## C2/c CaAl4O7(100)/Fd-3m Ge(100)
ML-r2SCAN+rVV10 with HSE06 band edges results
VBO (film − the substrate): -3.92 eV

## P4/nmm BiOBr(001) on R-3m KErS2(0001)
ML-r2SCAN+rVV10 with HSE06 band edges results
remark: 4f levels left out
VBO (film − the substrate): -3.16 eV

## F-43m AlP(110)/P42/mnm SnO2(100)
ML-r2SCAN+rVV10 with HSE06 band edges results
VBO (film − the substrate): 2.45 eV

## I-42d CuBS2(101)/Ia-3 Gd2O3(110)
ML-r2SCAN+rVV10 with HSE06 band edges results
remark: 4f levels left out
VBO (film − the substrate): 1.99 eV

## Pnma CuSbS2(001) on I-42d AgInSe2(110)
ML-r2SCAN+rVV10 with HSE06 band edges results
VBO (film − the substrate): 0.06 eV

## Ima2 Sr2In2O5(100) on P-43m Cu3TaS4(100)
ML-r2SCAN+rVV10 with HSE06 band edges results
VBO (film − the substrate): 0.57 eV

## Immm Li2PdO2(001)/I4122 CdAs2(100)
ML-r2SCAN+rVV10 with HSE06 band edges results
VBO (film − the substrate): -1.22 eV

## Pm-3m CsPbCl3(100)/P-3m1 CaMg2Bi2(10-11)
ML-r2SCAN+rVV10 with HSE06 band edges results
VBO (film − the substrate): -2.02 eV

## P63mc InN(0001)A/R-3m SrCN2(01-12), lattice match 2
ML-r2SCAN+rVV10 with HSE06 band edges results
VBO (film − the substrate): 0.36 eV

## Pbcn AlTaO4(010)/I23 Bi12SiO20(110)
ML-r2SCAN+rVV10 with HSE06 band edges results
VBO (film − the substrate): -0.68 eV

## I-42d AgInTe2(001) on Pca21 ZrO2(110)
ML-r2SCAN+rVV10 with HSE06 band edges results
VBO (film − the substrate): 2.86 eV

## F-43m InSb(110)/P42/mnm GeO2(100)
ML-r2SCAN+rVV10 with HSE06 band edges results
VBO (film − the substrate): 3.58 eV

## Fm-3m NaI(100) on P63mc CdS(0001)A
ML-r2SCAN+rVV10 with HSE06 band edges results
VBO (film − the substrate): -0.38 eV

## R-3m RbTmS2(10-14)/Fd-3m ZnAl2O4(110), lattice match 2
ML-r2SCAN+rVV10 with HSE06 band edges results
remark: 4f levels left out
VBO (film − the substrate): 2.36 eV

## Pnma Sb2S3(100) on Fm-3m CaO(100)
ML-r2SCAN+rVV10 with HSE06 band edges results
VBO (film − the substrate): 0.32 eV

## Pca21 PtGeSe(010)/P63/mmc MoSe2(0001)
ML-r2SCAN+rVV10 with HSE06 band edges results
VBO (film − the substrate): -0.28 eV

## Pnma SrV2O6(100) on C2/m HgCdO2(100)
ML-r2SCAN+rVV10 with HSE06 band edges results
VBO (film − the substrate): -2.88 eV

## Pm-3m Mg3NF3(100)/P21/m In6S7(001)
ML-r2SCAN+rVV10 with HSE06 band edges results
VBO (film − the substrate): -1.64 eV

## I41/amd YVO4(100)/R-3m YOF(0001)
ML-r2SCAN+rVV10 with HSE06 band edges results
VBO (film − the substrate): -0.67 eV

## Pnma LaAsTe(001) on I-42d CuGaS2(101)
ML-r2SCAN+rVV10 with HSE06 band edges results
VBO (film − the substrate): 0.90 eV

## P-3m1 CaI2(0001)/Cmcm CsCuO(010), lattice match 3
ML-r2SCAN+rVV10 with HSE06 band edges results
VBO (film − the substrate): -3.27 eV

## F-43m ThNiSn(110)/P42/mnm SnO2(100)
ML-r2SCAN+rVV10 with HSE06 band edges results
VBO (film − the substrate): 3.25 eV

## Pnma BaCu2S2(001)/I-42d CuGaS2(101)
ML-r2SCAN+rVV10 with HSE06 band edges results
VBO (film − the substrate): 0.24 eV

## Pbcn Rh2O3(100)/Pm-3m LaAlO3(100)
ML-r2SCAN+rVV10 with HSE06 band edges results
VBO (film − the substrate): 1.24 eV